Machine-learning estimates, not calculations

compound	space group	system	theory	result
alpha-quartz SiO2	P3221	interstitial Cu next to interstitial Si	estimated HSE06	pairing energy for E_F at the VBM (energy cost of separating the pair) -3.01 eV
monoclinic ordered Hf0.5Zr0.5O2	Pc	titanium–selenium complex (Ti_Hf–Se_O), ordered mixed crystal	estimated HSE06	pairing energy for (Se_O-Ti_Hf) (q = -1) formed from Se_O (q = 0) + Ti_Hf (q = -1) (energy cost of separating the pair) 0.6 eV
diamond cubic Si	Fd-3m	Te on Si's site next to interstitial Mn	ML-HSE06	pairing energy for (Te_Si-Mn_i) (q = +1) formed from Te_Si (q = +1) + Mn_i (q = 0) (energy cost of separating the pair) 0.92 eV
monoclinic HfO2	P21/c	Na on Hf's site next to interstitial Cr	estimated HSE06	pairing energy for (Na_Hf-Cr_i) (q = -1) formed from Na_Hf (q = -3) + Cr_i (q = +2) (energy cost of separating the pair) 2.45 eV
wurtzite AlN	P63mc	As on N's site next to B on Al's site	ML-estimated HSE06	pairing energy for neutral pair from neutral constituents (energy cost of separating the pair) 1.19 eV
4H-silicon carbide	P6_3mc	arsenic–arsenic complex (As_Si–As_C)	surrogate HSE06	pairing energy for (As_C-As_Si) (q = 0) formed from As_C (q = +1) + As_Si (q = +1) + 2 e⁻ (energy cost of separating the pair) 0.47 eV
gallium(III) nitride	-	nickel–nitrogen complex (Ni_i–N_i)	ML-predicted HSE06	pairing energy for (N_i-Ni_i) (q = 0) formed from N_i (q = 0) + Ni_i (q = 0) (energy cost of separating the pair) 0.95 eV
gallium(III) arsenide	-	titanium–titanium complex (Ti_Ga–Ti_Ga)	ML-estimated HSE06	pairing energy for neutral pair from neutral constituents (energy cost of separating the pair) 0.18 eV
baddeleyite (zirconium oxide)	-	nitrogen–calcium complex (N_i–Ca_Zr)	ML-estimated HSE06	pairing energy for (Ca_Zr-N_i) (q = -4) formed from Ca_Zr (q = -2) + N_i (q = -2) (energy cost of separating the pair) -0.54 eV
molybdenite (molybdenum(IV) sulfide)	P6_3/mmc	selenium–oxygen complex (Se_S–O_S)	surrogate HSE06	pairing energy for (O_S-Se_S) (q = 0) formed from O_S (q = 0) + Se_S (q = 0) (energy cost of separating the pair) 0.01 eV
θ-aluminium oxide	-	tantalum–gallium complex (Ta_Al–Ga_Al)	estimated HSE06	pairing energy for (Ga_Al-Ta_Al) (q = 0) formed from Ga_Al (q = 0) + Ta_Al (q = 0) (energy cost of separating the pair) 0.15 eV